## monoclinic MgGe2Br6 (space group C2/m)
ML-DFT-HSE06 results
predicted bandgap: 3.3 eV

## Li3ErSc4PoSe6S2 (space group P3m1)
ML-DFT-HSE06 results
remark: 4f levels left out
predicted bandgap: 1.1 eV

## Mg7CdZn4O12 (space group P3m1)
ML-DFT-HSE06 results
predicted bandgap: 3.2 eV

## rhombohedral Cs6K2Tl4H9F3 (space group R3)
ML-DFT-HSE06 results
predicted bandgap: 3.1 eV

## orthorhombic PtSnO4 (space group Pbcn)
ML-DFT-HSE06 results
predicted bandgap: 2.4 eV

## MoPTe3 (space group C2/m)
ML-DFT-HSE06 results
predicted bandgap: 0.7 eV

## rhombohedral In2SeS5 (space group R3m)
ML-DFT-HSE06 results
predicted bandgap: 1.7 eV

## rhombohedral Th2H2SeS2 (space group R-3m)
ML-DFT-HSE06 results
predicted bandgap: 3.4 eV